Formula & Space group & System & Functional & Remark & Result \\
\hline
ordered CdSi$_{0.5}$Ge$_{0.5}$Te$_{1.5}$S$_{1.5}$ & Pnma & - & ML-r²SCAN & - & electronic permittivity by r2SCAN 6.92 \\
YSn3 on AlN(000-1) & - & - & ML-r2SCAN with HSE06 band edges & this method failed a lab check & electron barrier 2.27 eV \\
Fe1 Ni1 Zr2 & Amm2 & - & ML-r²SCAN & - & plasma frequency 3.10 eV \\
Cs2 Li1 O4 P1 & P2$_1$/m & - & ML-r²SCAN & - & formation energy -2.46 eV per atom \\
TiN(001) bonded to Sb$_2$O$_3$(100) (valentinite type) & - & - & ML-r2SCAN+rVV10 with HSE06 band edges & - & electron barrier 0.24 eV \\
crystalline NbYN$_2$–a-Al$_2$O$_3$ interface & - & - & ML-r²SCAN & a learned potential made the glass & unrelaxed work of separation 1.94 J/m² \\
(0 1 1) In2 Te3 surface & P2$_1$/m & from the bulk band edges & ML-r2SCAN+rVV10 & - & ionization potential 5.28 eV \\
double-layer AlSeTe$_3$ & - & - & ML-r2SCAN+rVV10 & this method failed a lab check & work of separation 0.299 J/m² \\